Values estimated by a neural network for materials that may not exist:

We ran ML-r2SCAN+rVV10 on non-crystalline Nb0.36Si0.31La0.2Ge0.13Ox (remark: a learned potential made the glass) and found that its density is 4.23 g/cm³. When amorphous Zr34As12Te48S6 is calculated with ML-r2SCAN+rVV10 (remark: a learned potential made the glass), the density is 5.54 g/cm³. When non-crystalline Ge0.45In0.2Bi0.19S0.16 is calculated with ML-r2SCAN+rVV10 (remark: a learned potential made the glass), the density is 5.91 g/cm³. When non-crystalline Si0.52B0.32Na0.16Ox is calculated with ML-r2SCAN+rVV10 (remark: a learned potential made the glass), the density is 2.16 g/cm³.